At the ML-HSE06 level, the rhombohedral PN₃H₆F₂ (10-11) surface (R32, rhombohedral) (from the bulk band edges) shows an IP of 6.97 eV. At the ML-r2SCAN level, the (10-14) surface of MgHfO3 (R-3) (from the bulk band edges) shows an IP of 7.74 eV. At the ML-HSE06 level, the monoclinic MoPtO₄ (010) surface (C2/m, monoclinic) (from the bulk band edges) shows an IP of 6.72 eV. At the ML-r2SCAN+rVV10 level, the orthorhombic ordered KAl₁.₅Ga₀.₅Cl₇ (101) surface (Pnma, orthorhombic) (from the bulk band edges) shows an IP of 7.98 eV. According to ML-r2SCAN, the triclinic In₂GeTe₆ (10-1) surface (P-1, triclinic) (from the bulk band edges) has an IP of 5.11 eV. At the ML-HSE06 level, the rhombohedral MgGe₃O₇ (10-11) surface (R-3, rhombohedral) (from the bulk band edges) shows an IP of 9.34 eV. At the ML-r2SCAN+rVV10 level, the monoclinic PtMn₂S₆ (100) surface (C2/m, monoclinic) (from the bulk band edges) shows an IP of 6.12 eV. According to ML-HSE06, the orthorhombic AlSr₂SbS₅ (130) surface (Cmc2₁, orthorhombic) (from the bulk band edges) has an IP of 5.21 eV. According to ML-r2SCAN, the trigonal AgNaSiF₆ (0001) surface (P321, trigonal) (from the bulk band edges) has an IP of 6.32 eV. At the ML-HSE06 level, the monoclinic InAg₃F₆ (10-1) surface (P2₁/c, monoclinic) (from the bulk band edges) shows an IP of 7.87 eV. At the ML-HSE06 level, the monoclinic SmK₃Sb₂Se₈ (110) surface (C2/c, monoclinic) (from the bulk band edges) (remark: 4f levels left out) shows an IP of 5.54 eV. According to ML-HSE06, the tetragonal ordered Ba₀.₅Ca₀.₅TiN₂ (001) surface (P4mm, tetragonal) (from the bulk band edges) has an IP of 2.32 eV.